Calculated results with some random noise added

## ordered Si0.5Ge0.5 (F-43m), La_i diffusion, ordered zinc-blende, q=+3
approximate r2SCAN results
remark: In r2SCAN, at the highest saddle, a mostly empty level lies below the host's valence edge, so the defect may not quite hold this charge there; At the highest saddle the closed shell isn't the lowest electronic state
migration barrier for 3D diffusion: 1.64 eV

## m-HfO2, Lu_Hf-Lu_Hf pair
approximate HSE06 results
remark: the host may rearrange around Lu_Hf–Lu_Hf(+1); a lower state of Lu_Hf–Lu_Hf(+1) may be missing; the host may rearrange around Lu_Hf–Lu_Hf(0)
donor level (+/0) above Ev: 0.15 eV